Estimated by a model fitted to DFT

| Formula | Space group | System | Method | Remark | Result |
|---|---|---|---|---|---|
| 2H-WSe2 | - | 1NN complex of a single Si atom replacing Se with P substituting for W | estimated HSE06 | shallow levels aren't counted | transition level for -1/-2 relative to the VBM 1.27 eV |
| rock-salt MgO | - | H_i-H_i complex | ML-HSE06 | - | binding energy when E_F lies at the conduction band's bottom -0.18 eV |
| 4H-SiC | - | In_int with charge +3 | surrogate r2SCAN | - | long-range migration barrier 2.08 eV |
| c-In2O3 | - | O vacancy beside Be substituting for In | surrogate HSE06 | - | binding energy (positive if they attract) (Fermi level at the host's own trapped hole's level) 0.38 eV |
| rutile SnO2 | - | one Nb atom in place of a host Sn atom as a nearest neighbour of the P-on-O substitution | estimated HSE06 | shallow levels aren't counted | transition level above valence band (+2/+1) 1.72 eV |
| cubic BN | - | first-neighbour pair formed by an extra Na atom between lattice sites and a single C atom replacing N | estimated HSE06 | shallow levels aren't counted | +1/0 charge-state transition energy above the VBM 0.34 eV |
| HfZrO4 | - | Mn_int in charge state +2, ordered ferroelectric | ML-estimated HSE06 | - | kinetic barrier to long-range diffusion 2.42 eV |
| Si | Fd-3m | interstitially diffusing Pd [+1], diamond-cubic | ML-predicted HSE06 | - | migration energy 0.25 eV |
| zinc-blende ZnTe | - | +1 state of H_i | surrogate HSE06 | - | rate-limiting migration barrier 0.51 eV |
| zinc-blende InP | F-43m | interstitial Ni beside a Sr_In substitution | ML-estimated HSE06 | shallow levels aren't counted | transition level above valence band (0/-1) 0.75 eV |
| wurtzite GaN | P63mc | S in place of one N atom beside a F_N substitution | estimated HSE06 | shallow levels aren't counted | energy of the +3/+1 transition below the conduction band bottom 1.26 eV |
| α-Al2O3 | - | complex of B substituting for Al and Se occupying one O site at nearest-neighbour separation | ML-predicted HSE06 | - | defect-pair binding energy for B_Al(0) + Se_O(+1) → B_Al–Se_O(+1) 1.38 eV |
| beta-gallium oxide | C2/m, No. 12 | Hf substitutional on Ga adjacent to vanadium at an interstitial site | ML-predicted HSE06 | - | E$_{b}$ for neutral defects (energy cost of separating the pair) 0.13 eV |
| rutile TiO2 | - | interstitial Mn atoms in the +3 charge state | ML-estimated r2SCAN | - | diffusion barrier 1.1 eV |
| cuprite Cu2O | - | nearest-neighbor pair of Na at a Cu site and Ca replacing a Cu atom | ML-estimated HSE06 | shallow levels aren't counted | +1/-1 thermodynamic level (from VBM) 1.86 eV |
| In0.5Ga0.5As, with In and Ga in alternate (001) planes (the real alloy is mostly random) | - | Ti_Ga-O_i complex | ML-predicted HSE06 | - | complex binding energy, Ti_Ga(+1) + O_i(0) → Ti_Ga–O_i(+1) 0.32 eV |
| cubic diamond (C) | - | O_C-Mn_i pair | estimated HSE06 | - | binding energy associated with O_C(0) + Mn_i(0) → O_C–Mn_i(0) 5.4 eV |
| monoclinic HfO2 | - | single In atom replacing Hf paired with one O atom in an interstitial position at nearest-neighbour distance | ML-predicted HSE06 | shallow levels aren't counted | transition level for -1/-3 relative to the VBM 2.7 eV |
| zircon, ZrSiO4 | - | -2 state of Se atom at an interstitial site | ML-r2SCAN | - | migration energy 0.5 eV |
| GaSb | F-43m | Ti interstitial carrying total charge +1, zinc-blende | ML-r2SCAN | - | activation energy for migration 1.19 eV |
| wurtzite AlN | P63mc | Mn on Al's site next to Se on N's site | ML-HSE06 | shallow levels aren't counted | ε(+1/0) measured down from the conduction band edge 3.73 eV |
| Sc2O3 | - | S_O–V_O pair with charge 0, bixbyite | ML-r2SCAN | - | migration barrier 2.84 eV |
| monoclinic ZrO2 | - | nearest-neighbor pair of a K interstitial and a missing O atom | surrogate HSE06 | shallow levels aren't counted | 0/-1 ionization level above the VBM 5.03 eV |
| beta-Si3N4 | P63/m | Y at a site normally held by Si in the first coordination shell of the Si_N substitutional defect | surrogate HSE06 | - | binding energy for Si_N(+2) + Y_Si(0) → Si_N–Y_Si(+2) 3.58 eV |